Estimated by a model fitted to DFT

compound & functional & work of interfacial separation [J m⁻²] \\
\hline
Fm-3m ZrC(100) on P63/mmc V2AlC(0001) & ML-predicted r2SCAN+rVV10 & 3.93 \\
film of C49 ZrSi2(021) on cubic BaMoO3(110) & ML-predicted r2SCAN+rVV10 & 1.52 \\